Estimated by a model fitted to DFT

Task: estimate the ML-HSE06 result for the Y_Ga-V_In complex in InGaZnO4 in P2/m (an ordered alloy).
Answer: equilibrium binding energy at the conduction band's bottom 0.29 eV

Task: estimate the ML-HSE06 result for Ag on Ge's site next to Zn on Ge's site in diamond-cubic Ge in Fd-3m (remark: shallow levels aren't counted).
Answer: ε(-1/-2) above the valence band maximum 0.33 eV

Task: estimate the ML-predicted HSE06 result for the N_F-Y_Ca pair in cubic CaF2.
Answer: binding energy at E_F = mid-gap 1.21 eV

Task: estimate the surrogate HSE06 result for one Cr atom in an interstitial position as a nearest neighbour of the Cu interstitial in zinc-blende SiGe (an ordered alloy).
Answer: binding energy in the neutral charge state 0.87 eV

Q: What does surrogate HSE06 give for Mn on Ga's site next to W on Ga's site in wurtzite GaN (remark: shallow levels aren't counted)?
A: The thermodynamic +2/+1 level above the valence band is 1.36 eV.

Task: estimate the ML-predicted HSE06 result for Au migration by the vacancy mechanism in C in Fd-3m (diamond-cubic, on C's site, paired with a vacancy of C, charge -1).
Answer: rate-limiting migration barrier 9.91 eV

Q: What does ML-estimated HSE06 give for Ga on O's site next to N on O's site in beta-Ga2O3 in C2/m (remark: shallow levels aren't counted)?
A: The depth of the -1/-2 level below the CBM is 0.28 eV.

Task: estimate the ML-predicted HSE06 result for scandium replacing a gallium atom beside chlorine on the phosphorus site in zinc-blende GaP in F-43m.
Answer: binding energy of the 0 complex 0.49 eV

Q: What does estimated HSE06 give for Ti substituting for Hf next to the Cu interstitial in monoclinic HfO2 in P21/c?
A: The neutral binding energy is 2.06 eV.

Q: What does ML-estimated HSE06 give for a vacancy on the Al sublattice in the first coordination shell of As at a site normally held by N in wurtzite AlN in P63mc (remark: shallow levels aren't counted)?
A: The thermodynamic charge transition level (+3/+2) from the valence band is 1.22 eV.

Task: estimate the estimated HSE06 result for C on the As sublattice in the first coordination shell of W at a site normally held by Ga in zinc-blende GaAs (remark: shallow levels aren't counted).
Answer: ε(+2/+1) above the valence band maximum 0.46 eV

Q: What does surrogate r2SCAN give for the interstitial Sb atom, q = +1 in β-Si3N4?
A: The migration energy is 0.08 eV.

Q: What does estimated HSE06 give for a complex of the Fe-on-Hf substitution and substitutional Ca on the Hf site at nearest-neighbour separation in Hf0.5Zr0.5O2 in hafnia's polar orthorhombic form, with Hf and Zr in alternate (001) planes?
A: The binding energy (positive if they attract) (Ca_Hf(0) + Fe_Hf(-1) → Ca_Hf–Fe_Hf(-1)) is 0.69 eV.

Q: What does surrogate HSE06 give for a complex of a C_La substitution and Te at an O site in hexagonal La2O3 in P-3m1?
A: The binding energy of the complex formed via C_La(-3) + Te_O(0) → C_La–Te_O(-3) is 2.41 eV.

Q: What does surrogate HSE06 give for a vacancy of Be next to interstitial Co in bromellite (BeO)?
A: The stabilization energy of the pair in v_Be(0) + Co_i(+2) → v_Be–Co_i(+2) is 3.36 eV.

Task: estimate the surrogate HSE06 result for a complex of a vacancy on the C sublattice and Ru at a site normally held by Si at nearest-neighbour separation in 4H-SiC (remark: shallow levels aren't counted).
Answer: -1/-2 transition level relative to the CBM (downward) 0.41 eV

Task: estimate the ML-r2SCAN result for Ta_int carrying total charge 0 in rhombohedral LaAlO3.
Answer: rate-limiting migration barrier 1.54 eV

Task: estimate the ML-HSE06 result for the Li_Mo-Ti_Mo pair in 2H-MoS2 in P63/mmc (remark: shallow levels aren't counted).
Answer: ε(0/-1) − E_V 0.04 eV

Q: What does ML-predicted HSE06 give for Sb on W's site next to Si on W's site in 2H-WSe2 in P63/mmc?
A: The binding energy (positive if they attract) (Sb_W(-1) + Si_W(0) + h⁺ → Sb_W–Si_W(0)) is 0.16 eV.

Q: What does estimated r2SCAN give for P substituting Ga and migrating via a Ga vacancy in the +1 charge state in zinc-blende GaSb?
A: The migration barrier is 2.02 eV.

Q: What does ML-HSE06 give for the Sr_Ga-W_In pair in CuAu-type InGaAs2 (an ordered alloy) (remark: shallow levels aren't counted)?
A: The ε(+1/0) referenced to the valence band edge is 0.45 eV.

Q: What does ML-estimated HSE06 give for the nearest-neighbour configuration of Li at an interstitial site and an interstitial C atom in cubic Y2O3 in Ia-3?
A: The binding energy of the pair in charge state 0 is 0.65 eV.

Task: estimate the estimated r2SCAN result for interstitially diffusing Ar in charge state 0 in tetragonal ZrO2.
Answer: migration barrier 1.31 eV

Task: estimate the ML-estimated HSE06 result for the K_Mg substitutional defect paired with Ga at a site normally held by Mg at nearest-neighbour distance in rock-salt MgO (remark: shallow levels aren't counted).
Answer: charge transition level (+1/0) below the conduction band minimum 6.06 eV

Task: estimate the ML-predicted HSE06 result for a vacant Si site in the first coordination shell of a single Cr interstitial in alpha-quartz SiO2 in P3221.
Answer: binding energy at E_F = the valence band's top 2.66 eV

Task: estimate the surrogate r2SCAN result for B migration by the vacancy mechanism in Ta in Im-3m (bcc, on Ta's site, paired with a vacancy of Ta).
Answer: kinetic barrier to long-range diffusion 1.23 eV

Q: What does surrogate r2SCAN give for vacancy-mediated chlorine diffusion in ZrSiO4 in I41/amd (zircon-type, on O's site, paired with a vacancy of O, charge +3)?
A: The migration energy is 2.69 eV.

Q: What does ML-estimated HSE06 give for substitutional C on the O site with substitutional Br on the O site as its nearest neighbour in alpha-Al2O3 (remark: shallow levels aren't counted)?
A: The transition level above valence band (+4/+3) is 1.72 eV.

Q: What does surrogate HSE06 give for a vacant O site beside As at an O site in anatase TiO2 in I41/amd?
A: The binding energy with the Fermi level at the conduction band's bottom is 0.57 eV.

Q: What does estimated HSE06 give for an Al atom occupying a B site paired with substitutional F on the As sublattice in cubic BAs?
A: The binding energy associated with Al_B(0) + F_As(-1) → Al_B–F_As(-1) is 1.66 eV.

Task: estimate the ML-estimated HSE06 result for one Nb atom in place of a host Ge atom in the first coordination shell of As occupying one Ge site in rutile GeO2 in P42/mnm.
Answer: binding energy in the neutral charge state 1.26 eV